Estimated by a model fitted to DFT

P21/m TaS3(10-2) on Im-3m Nb(100)
functional: estimated r²SCAN+rVV10
ideal work of separation: 3.37 J m⁻²

Fm-3m Ir2P(110) on Cmcm NiB(111)
functional: estimated r²SCAN+rVV10
ideal work of separation: 3.32 J m⁻²

KErS2(10-11) (R-3m) grown on Bi2Se3(0001) (R-3m)
functional: estimated r²SCAN+rVV10
ideal work of separation: 0.23 J m⁻²

NdSb(100) (Fm-3m) grown on Ti2O3(11-20) (R-3c)
functional: estimated r²SCAN+rVV10
ideal work of separation: 1.31 J m⁻²

V3S(100) (I-42m) grown on Al(110) (Fm-3m)
functional: estimated r²SCAN+rVV10
ideal work of separation: 3 J m⁻²

NiO(100) (Fm-3m) grown on Zn2SnO4(010) (Imma) [spinel (110)]
functional: estimated r²SCAN+rVV10
ideal work of separation: 1.64 J m⁻²

Au(110) (Fm-3m) grown on Ag3Sn(100) (Pmmn)
functional: estimated r²SCAN+rVV10
ideal work of separation: 2.11 J m⁻²

TiGa3(112) (I4/mmm) grown on Au(100) (Fm-3m)
functional: estimated r²SCAN+rVV10
ideal work of separation: 2.48 J m⁻²

ZrMo2(110) (Fd-3m) grown on Ti2AlN(0001) (P63/mmc)
functional: estimated r²SCAN+rVV10
ideal work of separation: 4.31 J m⁻²

Sr4As2O(001) (I4/mmm) grown on Ca3SnO(100) (Pm-3m)
functional: estimated r²SCAN+rVV10
ideal work of separation: 0.82 J m⁻²

AuZn(100) (Pm-3m) grown on BPO4(100) (I-4)
functional: estimated r²SCAN+rVV10
remark: this method failed a lab check: work of separation
ideal work of separation: 0.46 J m⁻²

YCu5(10-10) (P6/mmm) grown on PbClF(001) (P4/nmm)
functional: estimated r²SCAN+rVV10
remark: this method failed a lab check: work of separation
ideal work of separation: 0.78 J m⁻²